CaCo3Sb8O16 (Amm2, #38) | ML-r²SCAN+U | distance to the next conduction band of its spin 0.1 eV
Na2KVCl6 (R3, #146) | ML-r²SCAN+U | distance to the next conduction band of its spin 1.4 eV
Ca2CrSbO6 (I4/m, #87) | ML-r²SCAN+U | distance to the next conduction band of its spin 0.4 eV
C6H18CoZnAl4S5Sb2 (P-1, #2) | ML-r²SCAN+rVV10 | distance to the next conduction band of its spin 0.3 eV
NaH2NpCl6 (R-3, #148) | ML-r²SCAN+rVV10 | distance to the next conduction band of its spin 0.0 eV
CsTh7V8F38 (Pnma, #62) | ML-r²SCAN+U | distance to the next conduction band of its spin 0.0 eV
Cs2MnNb6Cl18 (R-3, #148) | ML-r²SCAN+U | distance to the next conduction band of its spin 0.0 eV
FrVW2O8 (P-3m1, #164) | ML-r²SCAN+U | distance to the next conduction band of its spin 1.2 eV
CoHfSbO6 (P42nm, #102) | ML-r²SCAN+U | distance to the next conduction band of its spin 0.0 eV
CuMg2P2O8 (C2/c, #15) | ML-r²SCAN | distance to the next conduction band of its spin 0.7 eV
K4Rb2Ni3Hg6Br24 (Cc, #9) | ML-r²SCAN+U+rVV10 | distance to the next conduction band of its spin 0.0 eV
Cs2CuHgBr6 (P3, #143) | ML-r²SCAN+rVV10 | distance to the next conduction band of its spin 2.1 eV
Na4Sc3NpSe8 (R-3m, #166) | ML-r²SCAN | distance to the next conduction band of its spin 0.0 eV
NaCsPuS3 (P21/m, #11) | ML-r²SCAN | distance to the next conduction band of its spin 0.0 eV
CuAl2F8 (C2/m, #12) | ML-r²SCAN | distance to the next conduction band of its spin 3.7 eV
K3Co3MnO8 (R-3m, #166) | ML-r²SCAN+U | distance to the next conduction band of its spin 0.1 eV
ZnFe2O(BO3)2 (R32, #155) | ML-r²SCAN+U | distance to the next conduction band of its spin 0.0 eV
Na3HfV2S6 (C2/m) | ML-r²SCAN | distance to the next conduction band of its spin 0.5 eV
Sr3CeMgCrAu2S8 (R-3c, #167) | ML-r²SCAN+rVV10 | distance to the next conduction band of its spin 0.0 eV
Cu2LiF8 (P-1) | ML-r²SCAN+U+rVV10 | distance to the next conduction band of its spin 0.3 eV
CaMn2V2O8 (Amm2, #38) | ML-r²SCAN+U | distance to the next conduction band of its spin 0.0 eV
K4Ga4Cu2SiTe9 (P1, #1) | ML-r²SCAN | distance to the next conduction band of its spin 0.2 eV
Na6Sr3OsRu2Cl24 (P-1, #2) | ML-r²SCAN+rVV10 | distance to the next conduction band of its spin 0.0 eV
Mg31NiO32 (Pm-3m, #221) | ML-r²SCAN+U | distance to the next conduction band of its spin 0.0 eV
Na2YPuO6 (R-3c, #167) | ML-r²SCAN+U | distance to the next conduction band of its spin 0.0 eV
Na4MnHfO6 (C2, #5) | ML-r²SCAN+U | distance to the next conduction band of its spin 0.1 eV
Mg2In6NiWS12O2 (Cmm2) | ML-r²SCAN+U | distance to the next conduction band of its spin 0.0 eV
K3InCr2Se6 (C2/m, #12) | ML-r²SCAN | distance to the next conduction band of its spin 0.1 eV
MnF4 (C2/c, #15) | ML-r²SCAN+U+rVV10 | distance to the next conduction band of its spin 0.0 eV
BaNi(PO4)2 (C2/m) | ML-r²SCAN+U | distance to the next conduction band of its spin 0.2 eV
Rb2UCl6 (P21/c, #14) | ML-r²SCAN+U | distance to the next conduction band of its spin 0.0 eV
Ni4Nb2O9 (P-3c1, #165) | ML-r²SCAN+U | distance to the next conduction band of its spin 0.0 eV